# Output of a DFT surrogate for possibly hypothetical materials

[ML-r²SCAN] amorphous Sn59Ga18In17Zn6 oxide (remark: a learned potential made the glass): static relative permittivity = 14.5
[ML-r²SCAN] palladium zirconium oxide PdZrO3 (No. 4), (001) face: ionization energy = 5.89 eV
[ML-r2SCAN+U] nickel gallium oxide NiGa2O4 (No. 91), neutral V_O defect, under oxygen-rich conditions: E_f = 4.96 eV
[ML-r²SCAN] iron titanium sulfide FeTi3S6 (No. 148), (10-11) face: γ_surf = 0.56 J/m2
[ML-r²SCAN] intermetallic ScAgIn (No. 189): estimated E_g = 0.00 eV
[ML-r²SCAN] yttrium arsenide YAs (No. 194), (10-11) face: γ_surf = 1.11 J/m2
[ML-r²SCAN] RuW on a ZrO2 substrate, with 7 O/nm² at the interface (remark: a learned potential made the glass; this method failed a lab check): effective gate work function φ_m,eff = 4.81 eV
[ML-r2SCAN+rVV10] rubidium lithium actinium sulfide RbLiAc2S4 (No. 63): hole effective mass = 2.15 m_e
[ML-r²SCAN] tantalum niobium selenide TaNb2Se6 (No. 12): Drude plasma frequency calculated with r2SCAN = 2.64 eV
[ML-r2SCAN with HSE06 band edges] strontium tin nitride Sr5Sn2N6 (No. 15), O_N defect (remark: further charges may be stable): (+/0) charge transition level above the VBM = 1.92 eV
[ML-r2SCAN+rVV10 with HSE06 band edges] film of tetragonal TiAl(101) on cubic CaTe(100), coincidence cell 2 (remark: this method failed a lab check): n-type barrier height = 0.46 eV
[ML-r²SCAN] V2H on ZnO(000-1): γ_int = -2.16 J/m2
[ML-r²SCAN] Th2B2C3(001) surface (No. 12): electron work function = 3.08 eV
[ML-r2SCAN with hybrid band edges] film of Ti0.6Sc0.4O1.31N0.33 on AlGaAs2 (remark: a learned potential made the glass; this method failed a lab check): CBO (barrier for electrons) = -0.04 eV
[ML-r2SCAN+rVV10] single-layer MoTe2 in contact with PtTe: work of adhesion W_adh for rigid separation = 0.35 J/m2
[ML-r²SCAN] Ga2SeS (Pnma): ion-clamped dielectric constant (r²SCAN) = 6.89
[ML-HSE06 + SOC] In0.6875Ga0.3125As0.8125P0.1875/In0.8125Al0.1875P heterojunction (substrate: GaP0.3125Sb0.6875(001)) (remark: this method failed a lab check): valence-band edge of In0.6875Ga0.3125As0.8125P0.1875 above that of In0.8125Al0.1875P = 0.40 eV
[ML-r²SCAN] chlorspodiosite (Ca2(PO4)Cl), 300 K: phonon thermal conductivity of the isotopically pure crystal = 2.53 W/(m·K)
[ML-DFT-LDA] intermetallic Sc3ZnIr2In3 (No. 189): E_form = -0.66 eV/atom
[ML-HSE] Ge2Si (P-42m), interstitial H (remark: further charges may be stable): (+/0) charge transition level above the VBM = 0.53 eV
[ML-r2SCAN+rVV10] I41/amd Sn(101) on P63/mmc MoTe2(0001) (remark: this method failed a lab check): interface separation energy = 0.42 J/m2
[ML-r²SCAN] V7Cr21Ga16BC14 (No. 1): E_form = -0.20 eV/atom
[ML-r2SCAN with HSE06's shift] GeSbTe glass (atomic ratio Ge:Sb:Te = 33:14:53) (remark: a learned potential made the glass; this method failed a lab check): estimated Tauc band gap = 0.44 eV
[ML-r²SCAN] Ta–Ti–O glass (19.5 at.% Ta, 10.5 at.% Ti and 69.9 at.% O) (remark: a learned potential made the glass): static relative permittivity = 22.1